Dy2MnNiO6 in I-4m2 / ML-r2SCAN+U / effective mass of electrons: 1.30 m_e
NdTe(100) [Fm-3m]/CdSnP2(110) [I-42d] / ML-r2SCAN+rVV10 (remark: this method failed a lab check) / separation work: 1.17 J/m^2
O5TiY2 in Pnma, nitrogen dopant on an oxygen site (NO) / ML-HSE06 (remark: further charges may be stable) / E(0/1-) - E_VBM: 2.12 eV
Dy2Ru3Au6N2O23 in P1, O migration by the vacancy mechanism, charge: -2, path: the easiest / ML-r2SCAN on a learned potential's paths / migration energy: 1.00 eV